Approximate values: calculated results with some random noise added.

The entry for an In$_{0.4375}$Al$_{0.3125}$Ga$_{0.25}$P/GaAs heterostructure (substrate: GaAs$_{0.75}$P$_{0.25}$(001)) records the approximate HSE06 with spin–orbit coupling conduction band offset ΔE$_c$ (positive if lower in In$_{0.4375}$Al$_{0.3125}$Ga$_{0.25}$P) as -0.23 eV.
If you need the conduction band offset ΔE$_c$ (positive if lower in MgSe) for a MgSe/CdS$_{1-x}$Te$_x$ (x = 0.1875) heterostructure (substrate: InP(110)), approximate HSE06 with spin–orbit coupling gives about -0.92 eV.
Approximate HSE06 with spin–orbit coupling predicts the conduction band offset ΔE$_c$ (positive if lower in Si$_{0.375}$Ge$_{0.625}$) for a Si$_{1-x}$Ge$_x$ (x = 0.625)/Si heterostructure (substrate: Si(001)) to be -0.22 eV.
In this work, the conduction band offset ΔE$_c$ (positive if lower in Al$_{0.125}$Ga$_{0.875}$As$_{0.1875}$Sb$_{0.8125}$) for an Al$_{0.125}$Ga$_{0.875}$As$_{0.1875}$Sb$_{0.8125}$/In$_{0.3125}$Al$_{0.4375}$Ga$_{0.25}$Sb heterostructure (substrate: GaSb(001)) at the approximate HSE06 with spin–orbit coupling level is about 0.38 eV.
The value we adopt for the approximate HSE06 with spin–orbit coupling conduction band offset ΔE$_c$ (positive if lower in Hg$_{0.25}$Zn$_{0.625}$Mg$_{0.125}$Se) of a Hg$_{0.25}$Zn$_{0.625}$Mg$_{0.125}$Se/Hg$_{0.125}$Mg$_{0.875}$S$_{0.625}$Te$_{0.375}$ heterostructure (substrate: InP(001)) is 0.8 eV.
We report the approximate HSE06 with spin–orbit coupling conduction band offset ΔE$_c$ (positive if lower in In$_{0.125}$Ga$_{0.875}$N) for an In$_x$Ga$_{1-x}$N (x = 0.125)/Al$_x$Ga$_{1-x}$N (x = 0.0625) heterostructure (substrate: GaN(0001)) as 0.19 eV.
Approximate dielectric-dependent hybrid with spin–orbit coupling conduction band offset ΔE$_c$ (positive if lower in β-AlIn$_{0.25}$Ga$_{0.75}$O$_3$) for a β-AlIn$_x$Ga$_{1-x}$O$_3$ (x = 0.25)/β-Al$_{0.25}$In$_{0.25}$Ga$_{1.5}$O$_3$ heterostructure (substrate: β-Ga$_2$O$_3$($\bar{2}$01)): -0.3 eV.
Based on approximate HSE06 with spin–orbit coupling, the conduction band offset ΔE$_c$ (positive if lower in In$_{0.125}$Al$_{0.875}$As) for an In$_x$Al$_{1-x}$As (x = 0.125)/AlAs$_{1-x}$Sb$_x$ (x = 0.375) heterostructure (substrate: In$_{0.875}$Al$_{0.125}$P(001)) is estimated at 0.29 eV.
Method: approximate HSE06 with spin–orbit coupling; property: conduction band offset ΔE$_c$ (positive if lower in In$_{0.75}$Al$_{0.25}$P); structure: an In$_x$Al$_{1-x}$P (x = 0.75)/InAs$_{1-x}$P$_x$ (x = 0.8125) heterostructure (substrate: InP(001)); value: about -0.46 eV.
Modelling Al0.5Ga0.5As0.9375Sb0.0625/In0.375Ga0.625As0.6875Sb0.3125 on InP(001) with approximate HSE06 with spin–orbit coupling, one finds that the conduction band offset ΔE$_c$ (positive if lower in Al$_{0.5}$Ga$_{0.5}$As$_{0.9375}$Sb$_{0.0625}$) is -0.5 eV.
The approximate HSE06 with spin–orbit coupling value of the conduction band offset ΔE$_c$ (positive if lower in Cd$_{0.1875}$Mg$_{0.8125}$S$_{0.8125}$Se$_{0.1875}$) for a Cd$_{0.1875}$Mg$_{0.8125}$S$_{0.8125}$Se$_{0.1875}$/Al$_{0.6875}$Ga$_{0.3125}$As$_{0.875}$P$_{0.125}$ heterostructure (substrate: Ge(110)) (remark: this method failed a lab check: barrier for electrons) is 0.01 eV.
According to approximate HSE06 with spin–orbit coupling, the conduction band offset ΔE$_c$ (positive if lower in In$_{0.3125}$Ga$_{0.6875}$P) for In0.3125Ga0.6875P/AlAs on GaAs(001) equals about -0.1 eV.
Checked the approximate HSE06 with spin–orbit coupling conduction band offset ΔE$_c$ (positive if lower in In$_{0.6875}$Ga$_{0.3125}$P) for In0.6875Ga0.3125P/GaAs0.8125P0.1875 on GaAs(001) and got about -0.07 eV.
